We used a machine-learned model to estimate what the named method would give for every value below; these are not calculations or measurements. Some random noise has been added.

Within the surrogate r²SCAN+rVV10 approximation, the separation energy per unit area (after relaxation, impurity kept on the side that minimizes the energy) for a film of Pt(111) on Li2O(111) with B at 9.5 atoms per nm² at the interface (remark: this method failed a lab check: a work of adhesion's change between two substrates) takes the value 1.9 J/m2.
System: Ru(0001) on rutile-type TiO2(110) with 1.0e15 atoms/cm² of H trapped beneath the film (remark: not checked against measurements); functional: surrogate DFT-r2SCAN; relaxed work of adhesion: 0.6 J/m2.
The interfacial segregation energy for substitutional Te at the plane of contact between VSi2 and Si(110) (remark: an idealized interface), according to surrogate DFT-r2SCAN, is about -1.79 eV.
Estimated work of separation (relaxed separated slabs minus the joined interface, per unit area, with the impurity on its preferred side) for CuPd(110) bonded to MgF2(101) with F at 6.9 atoms per nm² in between (remark: this method failed a lab check: a work of adhesion's change between two substrates) (surrogate r²SCAN+rVV10): 1.1 J/m2.
At the surrogate DFT-r2SCAN level, the interface segregation energy for a single N interstitial where HfMo2 meets Si(001) (remark: an idealized interface) is -0.99 eV.
The surrogate DFT-HSE06 value of the binding energy (neutral pair from neutral constituents, energy cost of separating the pair) for the F–Ga complex (F$_\text{As}$–Ga$_\text{Al}$) in AlAs is 0.64 eV.
Modelling a dopant-vacancy complex of composition BeGa3V in diamond-cubic Ge (Fd-3m) (remark: all defects neutral) with surrogate DFT-HSE06, one finds that the cumulative binding energy is 2.5 eV.
With exchange and correlation described by surrogate DFT-r2SCAN, the segregation energy (minimum dopant energy over interface sites minus its energy within the semiconductor) for one F atom in an interstitial position at the interface of Ni5Ga3 on Si(111) (remark: an idealized interface) is about -2.1 eV.
